Estimates for ideal, clean interfaces

Crystal  Functional  Remark  Work of separation [J/m²]
Sn(100) on a cubic perovskite-type KTaO$_{3}$(110) substrate  surrogate r2SCAN+rVV10  this method failed a lab check: a work of adhesion's change between two substrates  0.56
MoO$_{2}$(101) (P4$_{2}$/mnm)/Co$_{2}$AlSi$_{2}$(01$\bar{1}$1) (P$\bar{3}$m1)  surrogate r2SCAN+rVV10  -  2.11
PtTe$_{2}$(0001) (P$\bar{3}$m1)/RbLuS$_{2}$(0001) (R$\bar{3}$m)  surrogate r2SCAN+rVV10  this method failed a lab check: work of separation  0.29
SnSb$_{2}$Te$_{4}$(0001) (R$\bar{3}$m)/YI$_{3}$(0001) (R$\bar{3}$)  surrogate r2SCAN+rVV10  -  0.22
RuB$_{2}$(110) (Pmmn)/ZrTe(10$\bar{1}$0) (P$\bar{6}$m2)  surrogate r2SCAN+rVV10  -  1.02
CrB(010) (Cmcm)/CuAl(11$\bar{2}$) (C2/m)  surrogate r2SCAN+rVV10  -  3.93
TaRu(101) (P4/mmm)/Ca$_{4}$As$_{2}$O(001) (I4/mmm)  surrogate r2SCAN+rVV10  this method failed a lab check: work of separation  1.95
Al(111) (Fm$\bar{3}$m)/AgCoO$_{2}$(0001) (P6$_{3}$/mmc)  surrogate r2SCAN+rVV10  this method failed a lab check: work of separation  2.29
Pt3Sn(111) on TaC(110) (rock salt structure)  surrogate r2SCAN+rVV10  this method has passed no lab check, and failed one on pairs that react  4.1
LaScO$_{3}$(100) (Pnma)/PbTiO$_{3}$(100) (Pm$\bar{3}$m)  surrogate r2SCAN+rVV10  -  1.58
Zr$_{2}$Si(001) (I4/mcm)/CaSc$_{2}$O$_{4}$(001) (Pnma)  surrogate r2SCAN+rVV10  this method failed a lab check: work of separation  2.04
I41md TaP(101) on P63/mmc Ti2GaN(10-10)  surrogate r2SCAN+rVV10  -  2
Cu(111) on an orthorhombic perovskite-type SrHfO$_{3}$(001) substrate  surrogate r2SCAN+rVV10  this method failed a lab check: a work of adhesion's change between two substrates  1.15
ScPd$_{3}$(111) (Pm$\bar{3}$m)/Ni$_{3}$Si(111) (Pm$\bar{3}$m)  surrogate r2SCAN+rVV10  -  3.62
Pm-3m TmMg(100) on R-3m Bi4Se3(0001)  surrogate r2SCAN+rVV10  -  2.95
Fm-3m CrN(100) on R-3m CuRhO2(01-12)  surrogate r2SCAN+rVV10  -  2.76